Approximate values from a learned model for real and hypothetical materials (not simulated directly)

We ran ML-DFT (PBEsol) on a (0001)-oriented surface of hexagonal Mg5Te3 in P6_3/mmc and found that its surface energy is 0.29 J m-2.
When a (001)-oriented surface of triclinic B28Ga3BiO48 in P-1 is calculated with ML-r2SCAN meta-GGA, the surface energy is 0.27 J m-2.
When a (001)-oriented surface of tetragonal NaGaSn2P4 in I-4 is calculated with ML-r2SCAN meta-GGA, the surface energy is 0.61 J m-2.
We ran ML-DFT (PBEsol) on a (101)-oriented surface of tetragonal Ba6SrSb3F8 in P4/mmm and found that its surface energy is 0.44 J m-2.
We ran ML-r2SCAN meta-GGA on a (010)-oriented surface of orthorhombic RbGeB3O7 in Pna2_1 and found that its surface energy is 0.53 J m-2.
We ran ML-DFT (PBEsol) on a (103)-oriented surface of tetragonal Ti2NbSi in P4/mmm and found that its surface energy is 2.30 J m-2.
We ran ML-r2SCAN meta-GGA on a (105)-oriented surface of tetragonal Nb2Mo in I4/mmm and found that its surface energy is 2.73 J m-2.
When a (10-1)-oriented surface of monoclinic ordered Zn0.875Mg0.125Ga2Te2Se2 in P2 is calculated with ML-r2SCAN meta-GGA, the surface energy is 0.41 J m-2.